Estimates from a network trained on simulations for materials that may not exist (not calculations):

K4NCl [R-3m] by ML-r2SCAN meta-GGA -> static dielectric constant 9.8
K<sub>2</sub>TiCl<sub>6</sub> (potassium hexachlorotitanate(IV)) [P-3m1] by ML-r2SCAN meta-GGA -> static dielectric constant 10.6
Ga2BP3O12 [P63/m] by ML-r2SCAN meta-GGA -> static dielectric constant 6.44
K5Be2Ge2AuS9 [P1] by ML-r2SCAN and r2SCAN+rVV10 -> static dielectric constant 8.1
Zn<sub>2</sub>NiWO<sub>6</sub> [P2/c] by ML-r2SCAN+U and PBEsol+U -> static dielectric constant 20.2
TaVO5 [P212121] by ML-r2SCAN and r2SCAN+rVV10 -> static dielectric constant 25.8
Lu<sub>2</sub>PbO<sub>5</sub> [P4<sub>1</sub>] by ML-r2SCAN meta-GGA -> static dielectric constant 14.9
Dy<sub>2</sub>MgSiO<sub>6</sub> [P2<sub>1</sub>/c] by ML-HSE06 hybrid DFT -> static dielectric constant 15.8
LaZr<sub>2</sub>F<sub>11</sub> [Ibam] by ML-r2SCAN meta-GGA -> static dielectric constant 9.0
RbKMgCl<sub>4</sub> [Pnma] by ML-r2SCAN meta-GGA -> static dielectric constant 5.70
MgSb<sub>4</sub>O<sub>11</sub> [P2<sub>1</sub>/c] by ML-r2SCAN+U and HSE06 -> static dielectric constant 10.4
Zr<sub>2</sub>TiO<sub>6</sub> [C2/c] by ML-r2SCAN meta-GGA -> static dielectric constant 25.4
Nb<sub>2</sub>SiO<sub>7</sub> [C2/c] by ML-r2SCANh -> static dielectric constant 20.9
MnCrSeO<sub>6</sub> [P2<sub>1</sub>2<sub>1</sub>2] by ML-r2SCAN+U, with HSE06's ε∞ -> static dielectric constant 9.7
Ag<sub>4</sub>SnGeTe<sub>4</sub>S<sub>2</sub> [P2<sub>1</sub>/c] by ML-r2SCAN meta-GGA -> static dielectric constant 14.4
La<sub>2</sub>O<sub>3</sub> (lanthanum sesquioxide) [R-3] by ML-r2SCAN meta-GGA -> static dielectric constant 18.5